Estimates, from a fitted model

Columns: ML-estimated bandgap [eV]; ML-estimated rigidity [GPa]; ML-estimated formation enthalpy [eV per atom]
P3Bi(ZnO4)3 | 4.03, 39, -2.2
Gd2NiMnS6 | 0.84, 36, -1.5
AgHg2Ni0.1In0.9Se4 | 0.51, 14, -0.33
Rb0.95K0.05Sm2CuSe4 | 1.54, 24, -1.7
Al2PbS4 | 2.81, 20, -1.1
Na2CdGeS4 | 2.93, 12, -1.0
CeTm0.95In0.05Se3 | 1.16, 31, -2.1
Cs3Sm3In4Hg3Te15 | 1.29, 12, -0.9